Calculated results with some random noise added

approximate HSE06 run on wurtzite BeO (P63mc), H at an interstitial site directly beside F at a site normally held by O finished: E_C − ε(+2/0) = 5.05 eV
approximate HSE06 run on bixbyite Y2O3, complex of Zr in place of one Y atom and an extra, interstitial H atom finished: CBM-referenced depth of ε(0/-1) = 0.48 eV
approximate HSE06 run on zincite (ZnO), vacancy on the oxygen site beside magnesium at a zinc site finished: +2/0 thermodynamic level below the CBM = 0.28 eV
approximate HSE06 run on zinc-blende GaP (F-43m), single P vacancy directly beside Mg substituting for Ga finished: CBM-referenced depth of ε(+2/0) = 1.82 eV